Estimates for ideal, clean interfaces

When cubic Fe (110) deposited on γ-Sr2GeSe4 (100) is calculated with ML-r²SCAN+rVV10 (remark: this method failed a lab check: work of separation), the W_sep is 1.18 J m⁻².

We ran ML-r²SCAN+rVV10 on monoclinic MoO2 (10-1) deposited on hexagonal La (0001) and found that its W_sep is 3.02 J m⁻².

When tetragonal PrOBr (001) deposited on half-Heusler YNiSb (100) is calculated with ML-r²SCAN+rVV10, the W_sep is 0.51 J m⁻².

When Fm-3m LaS(100) on I4/mcm Ta2Ni(110) is calculated with ML-r²SCAN+rVV10, the W_sep is 2.77 J m⁻².

We ran ML-r²SCAN+rVV10 on orthorhombic Pd3B (001) deposited on bcc Cs (110) and found that its W_sep is 1.24 J m⁻².

We ran ML-r²SCAN+rVV10 on monoclinic BaBiO3 (10-1) deposited on cubic Cs2GeF6 (110) and found that its W_sep is 0.71 J m⁻².

When cubic ZrRu (111) deposited on tetragonal SmSF (001) is calculated with ML-r²SCAN+rVV10 (remark: this method failed a lab check: work of separation), the W_sep is 2.28 J m⁻².

When Ca (001) in contact with TiO2-terminated BaTiO3 (001) is calculated with ML-r²SCAN+rVV10 (remark: this method failed a lab check: a work of adhesion's change between two substrates), the W_sep is 2.63 J m⁻².